Every entry in this file is a machine-learned estimate of what the listed functional would return, not a calculated or measured result. Some random noise has been added.

For the Co(0001)/La2SiO5(100) (X1 oxyorthosilicate structure) interface after the addition of 2.9 atoms/nm² of Si (remark: this method failed a lab check: a work of adhesion's change between two substrates), the ML-r2SCAN+rVV10 interfacial work of separation (both surfaces relaxed, impurity retained by the one that binds it more strongly) is 1.3 J/m².
Based on ML-r2SCAN, the relaxed work of separation (cost per unit area of detaching the film, with the impurity on the more favourable face) for Au(111)/TiN(001) (rock salt structure) with a sheet density of 1.3e15 C atoms per cm² between film and substrate (remark: not checked against measurements) is estimated at 0.2 J/m².
The entry for a single TeSeV defect in Si (Fd-3m) (remark: all defects neutral) records the ML-HSE06 total vacancy-dopant binding energy as 5.9 eV.
Result for the nearest-neighbour pair of the H-on-O substitution and the Co_i defect in zircon, ZrSiO4, ML-HSE06 level, binding energy (energy released when two neutral defects form a neutral pair): 2.7 eV.
With the ML-r2SCAN+rVV10 functional, the interfacial work of separation for Zn(0001) deposited over S at a coverage of 0.14 ML on CrB-type TaB(111) (remark: this method has passed no lab check, and failed one on pairs that react) works out to about 1.70 J/m2.
The binding energy for silicon containing a single Al atom replacing Si and Ge on the Si sublattice as nearest neighbours (remark: all defects neutral), according to ML-HSE06, is 0.4 eV.
Our ML-r2SCAN+rVV10 estimate of the relaxed separation energy per unit area for a layer of Pb(001) on a substrate of Mo2C(111) (ζ-Fe2N structure) with C at an areal density of 4.1 nm^-2 sandwiched between them (remark: this method has passed no lab check, and failed one on pairs that react) is 1.6 J/m2.
ML-r2SCAN predicts the separation energy per unit area (after relaxation, impurity kept on the side that minimizes the energy) for an interface holding Zr impurities at 3.7e14 cm⁻² between In(101) and SiC(11-20) (4H structure) (remark: not checked against measurements) to be 2.2 J/m².
Result for an extra Li atom between lattice sites at the buried interface of amorphous ScTaO4-covered Si(001) (remark: an idealized interface; a learned potential made the glass), ML-r2SCAN level, segregation energy (negative when the best interface site is more stable than a site inside the semiconductor): -1.9 eV.
The ML-HSE06 prediction for the defect-pair binding energy (all species neutral, positive for attraction) of one Ru atom in place of a host Zn atom in the first coordination shell of the Nb interstitial in ZnO (P63mc) is about 3.7 eV.
ML-HSE06 interstitial trapping energy for one Al atom in an interstitial position added to a vacancy with one N on neighbouring lattice sites in silicon (remark: all defects neutral): about 5.89 eV.
The ML-r2SCAN data give the relaxed adhesion energy (work per area to split the interface, minimized over which surface keeps the impurity) for Au(001) on Si-ended CoSi(111) (FeSi structure) with H at 1 monolayer coverage where the two meet (remark: not checked against measurements) as about 1.0 J/m².
The interfacial segregation energy (energy at the preferred interface site, taking the semiconductor interior as zero) for C substituting for Si at the Zn/Si(110) interface (remark: an idealized interface), according to ML-r2SCAN, is -0.2 eV.
We consider the interface between Ir(001) and NaF(001) (rock salt structure) containing 1.1e15 atoms/cm² of Si (remark: this method failed a lab check: a work of adhesion's change between two substrates), for which the ML-r2SCAN+rVV10 relaxed adhesion energy (work per area to split the interface, minimized over which surface keeps the impurity) is 0.5 J/m2.
Checked the ML-r2SCAN+rVV10 relaxed separation work (lower of the values for leaving the impurity on the film or on the substrate) for Pb(111) on NaCl(001) (rock salt structure) with Cl at an areal density of 2.4 nm^-2 between them (remark: this method failed a lab check: a work of adhesion's change between two substrates) and got 0.3 J/m².
The table lists the ML-r2SCAN segregation energy for one Hf atom in an interstitial position at the boundary between Si(001) and a film of VGe2 (remark: an idealized interface) as about -2.72 eV.
The ML-HSE06 functional places the defect binding energy (pair and separate parts all uncharged, positive means bound) for substitutional Zn on the Ga site with the Pd interstitial as its nearest neighbour in zinc-blende GaP at 1.9 eV.
